Predictions of a model fitted to DFT:

Formula & Space group & System & Functional & Remark & Result \\
\hline
amorphous Mo56Si44 oxynitride with 11% N & - & - & ML-r2SCAN with HSE06's shift & a learned potential made the glass; this method failed a lab check & predicted Tauc gap 3.8 eV \\
CaBi$_2$Te$_2$Se$_2$ & No. 10 & - & ML-r2SCAN+rVV10 & - & mean electron mass 0.20 m_e \\
SrRuIrAl5 & Imm2 & - & ML-r2SCAN & - & energy of formation -0.6 eV/atom \\
Pt3Sn on amorphous ZrO2 & - & - & ML-r2SCAN & a learned potential made the glass; this method failed a lab check & effective work function 4.8 eV \\
monoclinic MoO$_2$(10-1)/cubic ZnS(111)B, fit 3 & - & - & ML-r2SCAN+rVV10 with HSE06 band edges & this method failed a lab check & electron barrier 2.3 eV \\
LiCaAl$_3$Te$_2$S$_4$(110) & No. 122 & - & ML-r2SCAN & - & surface energy 0.5 J/m2 \\
CdSb$_2$I$_2$ & No. 166 & - & ML-r2SCAN+D4 & - & energy of formation -0.4 eV/atom \\
two-layer ScAgP$_2$S$_6$ slab & - & - & ML-r2SCAN+rVV10 & this method failed a lab check & work of separation 0.24 J/m² \\
Mn$_5$Si$_3$ contact to Si(110) & - & - & ML-r2SCAN & - & interface energy 2.6 J/m² \\
K$_6$Ce$_2$Sc$_4$Sb$_2$Se$_{15}$ & No. 4 & - & ML-r2SCAN+rVV10 & - & predicted band gap 0.7 eV \\
FrPbF$_3$ & No. 87 & - & ML-r2SCAN & - & hole mass 0.8 m_e \\
Zn(0001)–1L WSSe (S side down) interface & - & - & ML-r2SCAN+rVV10 & - & unrelaxed work of separation 0.4 J/m² \\
Zr$_9$SiS$_{17}$ & No. 187 & - & ML-r2SCAN & - & bulk modulus 42 GPa \\
LuSi on AlN(10-10) & - & - & ML-r2SCAN & - & interface energy 1.9 J/m² \\
Sb$_2$Te$_2$S & No. 166 & S$_\text{Sb}$ & ML-HSE06 & further charges may be stable & transition level above valence band (0/-1) 0.0 eV \\
amorphous Fe63Y37 oxide & - & - & ML-r2SCAN with HSE06's shift & a learned potential made the glass; this method failed a lab check & predicted Tauc gap 4.1 eV \\